Output of a DFT surrogate for real and hypothetical materials (not simulated directly).

ScNbO4 (Pnc2) by ML-r2SCAN → peak electromechanical coupling k² of the shear thickness mode 17.9 %
IrPTe (P2₁3) by ML-r2SCAN → peak electromechanical coupling k² of the shear thickness mode 0.1 %
SrAg₂SiTeS₃ (P1) by ML-r2SCAN → peak electromechanical coupling k² of the shear thickness mode 8.0 %
BaAlGeH (P3m1) by ML-r2SCAN → peak electromechanical coupling k² of the shear thickness mode 1.0 %
Y₅AgSe₈ (I-4) by ML-r2SCAN → peak electromechanical coupling k² of the shear thickness mode 4.6 %
LaPtPO₆ (P312) by ML-r2SCAN → peak electromechanical coupling k² of the shear thickness mode 3.1 %
ZrOTe (P2₁3) by ML-r2SCAN → peak electromechanical coupling k² of the shear thickness mode 1.0 %
CuZnHSe₃ (Cm) by ML-r2SCAN → peak electromechanical coupling k² of the shear thickness mode 0.6 %
ZrGaS₆ (Pm) by ML-r2SCAN+rVV10 and r2SCAN → peak electromechanical coupling k² of the shear thickness mode 0.3 %
ordered Hg₀.₂₅Zn₀.₇₅Se (I-42m) by ML-r2SCAN+rVV10 and r2SCAN → peak electromechanical coupling k² of the shear thickness mode 0.6 %
Ti₂Ni₂GaP (I-42d) by ML-r2SCAN → peak electromechanical coupling k² of the shear thickness mode 0.4 %
Ta₉Ir₈AuGa₂Si₇ (I-4m2) by ML-r2SCAN → peak electromechanical coupling k² of the shear thickness mode 0.2 %
ordered InSb₀.₅P₀.₅ (I-42d) by ML-r2SCAN → peak electromechanical coupling k² of the shear thickness mode 0.1 %
SrAg₂SnSeS₃ (P1) by ML-r2SCAN → peak electromechanical coupling k² of the shear thickness mode 2.6 %
GaTiTaO6 (P42nm) by ML-r2SCAN → peak electromechanical coupling k² of the shear thickness mode 1.3 %
SiSe₂SO (Pmm2) by ML-r2SCAN+rVV10 and r2SCAN → peak electromechanical coupling k² of the shear thickness mode 2.0 %
ScIr₂P₂ (P3₂21) by ML-r2SCAN → peak electromechanical coupling k² of the shear thickness mode 9.0 %
CdGaPS (R3m) by ML-r2SCAN → peak electromechanical coupling k² of the shear thickness mode 0.3 %
Cu2MgSiTe3S (Cm) by ML-r2SCAN → peak electromechanical coupling k² of the shear thickness mode 0.6 %
BeSiP₂ (I-42d) by ML-r2SCAN → peak electromechanical coupling k² of the shear thickness mode 0.3 %
CsRbLi4As2 (Pmm2) by ML-r2SCAN+rVV10 and r2SCAN → peak electromechanical coupling k² of the shear thickness mode 1.4 %
Nb2Pd2GaSb (I-42d) by ML-r2SCAN → peak electromechanical coupling k² of the shear thickness mode 0.2 %
CsCuO₂ (P1) by ML-r2SCAN → peak electromechanical coupling k² of the shear thickness mode 2.5 %
BeGeP2 (I-42d) by ML-r2SCAN+rVV10 and r2SCAN → peak electromechanical coupling k² of the shear thickness mode 0.2 %